Estimated by a model fitted to DFT

Compound  Space group  System  Functional  Remark  Result
rutile TiO2  -  I substituting for O paired with Si at a Ti site  estimated HSE06  -  binding energy with pair and constituents neutral 0.35 eV
β-Ga2O3  C2/m  nearest-neighbor pair of a Mo_Ga substitution and Mo replacing a Ga atom  ML-estimated HSE06  shallow levels aren't counted  ε(+3/+2) − E_V 1.71 eV
bixbyite In2O3  -  complex of one Ca atom in place of a host In atom and Ca occupying one In site at nearest-neighbour separation  estimated HSE06  -  association energy for Ca_In(0) + Ca_In(0) → Ca_In–Ca_In(0) 0.9 eV
cubic BN  -  nearest-neighbour pair of interstitial F and Si on the B sublattice  ML-estimated HSE06  -  binding energy in the neutral charge state 5.7 eV
Ge-I  -  Ga_Ge-Zn_Ge pair  estimated HSE06  -  binding energy (attraction positive) for Ga_Ge(-1) + Zn_Ge(-2) + 2 h⁺ → Ga_Ge–Zn_Ge(-1) -0.11 eV
Si-I  -  nearest-neighbor pair of a vacancy on the silicon site and a palladium atom occupying a silicon site  ML-estimated HSE06  -  binding energy, neutral complex from neutral partners 2.36 eV
diamond  -  P at a site normally held by C and Fe at a site normally held by C side by side  ML-HSE06  shallow levels aren't counted  (+2/+1) level measured from the valence band maximum 0.41 eV
WC-type TaN  -  Ag on N moving with a neighbouring V_N  ML-r2SCAN  -  kinetic barrier to long-range diffusion 4.99 eV
CaF2  Fm-3m  Li atom occupying a Ca site next to substitutional Ti on the Ca sublattice  estimated HSE06  -  stabilization energy of the pair in Li_Ca(-1) + Ti_Ca(0) → Li_Ca–Ti_Ca(-1) 0.18 eV
wurtzite BeO  P63mc  I substituting for O and Hf substituting for Be on neighbouring sites  ML-HSE06  shallow levels aren't counted  -1/-2 level relative to the VBM 9.17 eV
α-Al2O3  R-3c  complex of Li at an Al site and interstitial F  estimated HSE06  shallow levels aren't counted  -1/-2 charge-state transition energy above the VBM 2.14 eV
zinc-blende SiGe  F-43m  one O atom in place of a host Ge atom as a nearest neighbour of interstitial O, an ordered alloy  surrogate HSE06  shallow levels aren't counted  +1/0 thermodynamic level (from VBM) 0.29 eV
crystalline InGaZnO4, with Ga and Zn ordered in rows  -  nearest-neighbor pair of Ta substituting for Zn and Sn substituting for Ga  ML-estimated HSE06  -  binding energy (attraction positive) for Sn_Ga(+1) + Ta_Zn(+3) → Sn_Ga–Ta_Zn(+4) -0.86 eV
α-quartz SiO2  -  V_Si defect paired with the Ca-on-Si substitution at nearest-neighbour distance  ML-HSE06  shallow levels aren't counted  transition level above valence band (+1/0) 1.21 eV
zircon, ZrSiO4  -  W in place of one Si atom beside a Sr_Si substitution  ML-HSE06  shallow levels aren't counted  thermodynamic charge transition level (+1/0) from the valence band 1.64 eV
CuAu-type InGaAs2  -  Hf_Ga-As_i pair, an ordered alloy  estimated HSE06  -  neutral complex dissociation energy 0.31 eV
ZrO2  P21/c  interstitial Nb atom with charge +3, monoclinic  ML-estimated r2SCAN  -  long-range migration barrier 2.41 eV
antiferrodistortive SrTiO3  -  Br on O's site next to F on O's site  ML-predicted HSE06  -  energy lowering upon pairing, Br_O(+3) + F_O(+1) → Br_O–F_O(+4) -0.09 eV
fcc Al  -  vacancy-assisted P on Al sites (with V_Al)  ML-estimated r2SCAN  -  kinetic barrier to long-range diffusion 0.95 eV
HfO2  Pca21  complex of C replacing a Hf atom and F on the O site  ML-estimated HSE06  shallow levels aren't counted  energy of the -1/-3 transition above the valence band top 4.81 eV
hafnon (HfSiO4)  -  nearest-neighbour configuration of one B atom in place of a host Si atom and an extra Be atom between lattice sites  ML-predicted HSE06  shallow levels aren't counted  -1/-3 ionization level above the VBM 7.24 eV
2H-MoS2  P63/mmc  Cl atom occupying a S site paired with In on the Mo site  ML-HSE06  -  binding energy for all-neutral constituents 1.79 eV
ZnO  -  0 state of Fe_int, wurtzite  estimated HSE06  -  diffusion barrier 0.74 eV
rutile SnO2  -  complex of the F-on-O substitution and Ca at a site normally held by Sn at nearest-neighbour separation  estimated HSE06  -  charge-neutral pair binding energy 3.2 eV